# Learned estimates of DFT results for possibly hypothetical materials

At the ML-r²SCAN+rVV10 level, LiTlCuAgBr4 (I4/mmm) (T/K = 300) shows a frequency below which heat is carried (90%) of 110 cm-1.
At the ML-r2SCAN level, GeAsSe (Pca21) shows an electron mass (along c) of 0.51 m_e.
At the ML-r²SCAN+rVV10 level, amorphous Si52Ca27Zr11B10 oxide (remark: a learned potential made the glass) shows a mean bond length of 1.949 Å.
According to ML-r²SCAN with spin–orbit coupling, ordered Na0.5Cs0.5Br (P1) has a valence spin splitting of 0.30 meV.
According to ML-r2SCAN, Ti2Zn2CoRhGe2 (P-4m2) has an estimated least direct gap slope with log volume of -0.99 eV.
At the ML-r2SCAN level, Ca2PdO4 (Imma) shows a vibrational free energy (600 K) of -42 meV/atom.
At the ML-r²SCAN with spin–orbit coupling level, BaSeO3 (P21/c) shows a valence spin splitting coefficient α of 0.0000 eV Å.
According to ML-r2SCAN, SnClF (Pnma) has a universal anisotropy index of 1.08.